Estimated by a model fitted to DFT

{"formula": "film of Im-3m Li(100) on P6_3/mmc SrCuAs(10-12)", "xc": "ML-estimated r2SCAN+rVV10", "remark": "this method failed a lab check: work of separation", "work of separation [J/m²]": 1.1}
{"formula": "film of I-42d CuAlS2(110) on Pna2_1 LiB3O5(100)", "xc": "ML-estimated r2SCAN+rVV10", "work of separation [J/m²]": 1}